Surrogate-model predictions

According to surrogate r2SCAN+rVV10, Im-3m Li(100) on a P6<sub>2</sub>22 TaGe<sub>2</sub>(10-10) substrate has a work of separation of 2.16 J/m².
According to surrogate r2SCAN+rVV10, Pnma BaCeO<sub>3</sub>(010) on a Pnnm FeAs<sub>2</sub>(101) substrate has a work of separation of 1.2 J/m².
At the surrogate r2SCAN+rVV10 level, P6<sub>3</sub>/mmc Ho(0001) on a P4<sub>2</sub>/mnm IrO<sub>2</sub>(101) substrate shows a work of separation of 5.92 J/m².
At the surrogate r2SCAN+rVV10 level, P6<sub>3</sub>/mmc AgAlO<sub>2</sub>(10-10) on a R-3m AgScO<sub>2</sub>(0001) substrate shows a work of separation of 0.86 J/m².
According to surrogate r2SCAN+rVV10, P4/mbm Mo<sub>3</sub>B<sub>2</sub>(100) on a P6/mmm AlB<sub>2</sub>(10-12) substrate has a work of separation of 4.73 J/m².
According to surrogate r2SCAN+rVV10, Fm-3m Rh(111) on a F-43m AlAs(111)B substrate (remark: this method failed a lab check: work of separation) has a work of separation of 3.22 J/m².
According to surrogate r2SCAN+rVV10, Pm-3m TmMg(100) on a R-3m Sr<sub>2</sub>NI(11-20) substrate (remark: this method failed a lab check: work of separation) has a work of separation of 1.22 J/m².
According to surrogate r2SCAN+rVV10, Fd-3m ZrW2(100) on P4/nmm WO3(001) (remark: this method failed a lab check: work of separation) has a work of separation of 3.2 J/m².
At the surrogate r2SCAN+rVV10 level, Pm-3m ScAl3(100) on Fm-3m K2Te(111) (remark: this method failed a lab check: work of separation) shows a work of separation of 0.3 J/m².
At the surrogate r2SCAN+rVV10 level, Tl(0001) on Ta-terminated Ta<sub>2</sub>N(0001) (ε-Fe2N structure) (remark: this method has passed no lab check, and failed one on pairs that react) shows a work of separation of 2.33 J/m².
At the surrogate r2SCAN+rVV10 level, I-4 Zr<sub>3</sub>Te(110) on a P4/nmm SrTiN<sub>2</sub>(001) substrate (remark: this method failed a lab check: work of separation) shows a work of separation of 2.03 J/m².
According to surrogate r2SCAN+rVV10, P-6m2 TaN(10-10) on P4mm PbTiO3(210) (remark: this method failed a lab check: work of separation) has a work of separation of 1.4 J/m².
According to surrogate r2SCAN+rVV10, R-3m Pt<sub>3</sub>Te<sub>4</sub>(0001) on a Cmcm ZrTe<sub>5</sub>(010) substrate has a work of separation of 0.28 J/m².
According to surrogate r2SCAN+rVV10, Au(001) on SrF<sub>2</sub>(110) (fluorite structure) (remark: this method failed a lab check: a work of adhesion's change between two substrates) has a work of separation of 0.52 J/m².
At the surrogate r2SCAN+rVV10 level, Cmcm InBr(010) on a P4<sub>2</sub>/mnm ZnF<sub>2</sub>(100) substrate shows a work of separation of 0.41 J/m².
According to surrogate r2SCAN+rVV10, P2<sub>1</sub>/c Pt<sub>5</sub>Se<sub>4</sub>(001) on a Pnma Pd<sub>3</sub>B(001) substrate has a work of separation of 1.69 J/m².